# Machine-learning estimates

When C8H20GaN3 [No. 2] is calculated with ML-r2SCAN+rVV10, the distance to the next conduction band is 0.32 eV. We ran ML-r2SCAN+rVV10 on ordered K0.5Cs0.5RhCl2 [No. 2] and found that its distance to the next conduction band is 0.09 eV.